crystal & method & remark & electron barrier [eV] \\
\hline
a-Ge0.8Al0.2O0.8N0.2 in contact with GaN & ML-r²SCAN with hybrid band edges & a learned potential made the glass; this method failed a lab check & 0.91 \\
a-Lu0.5Si0.5N1.17 in contact with 4H-SiC & ML-r²SCAN with hybrid band edges & a learned potential made the glass; this method failed a lab check & 0.50 \\